Estimates, from a fitted model

# ML-estimated E_g [electron-volts]; ML-estimated average volume per atom [Å³]
Ga0.88In0.12As0.079Sb0.921 is 0.60 29
Li2SeBr6 is 2.29 27
K8Zn2MoAs6 is 0.97 31
La3CuTeS7 is 1.93 23
CdSiAg2S4 is 2.72 22
Cu2PtSn0.41Ge0.59S4 is 1.37 19.0
K4MgI6 is 5.00 40
CaFe0.25Mn0.75Ge is 0.49 21
Zn0.0008Fe0.0192Bi0.02Ge0.97Te [R3m, No. 160] is 0.67 27
Ca3Ga2As4 is 1.19 24
Tl2ZnP2S6 is 2.69 24
Mn2TiP4O10 is 2.60 13.0
Sr0.5Ba1.5PbS4 is 1.80 29
CsMnCO3F is 5.26 15.4
Cs2SnI4.89Cl1.11 [Fm-3m] is 1.55 42
PBi0.1Ga0.9O4 is 5.78 12.7